Crystal & Space group & Method & Polaron binding energy for holes [meV] \\
\hline
CaGa2S4 & Fddd & ML-r²SCAN & 67 \\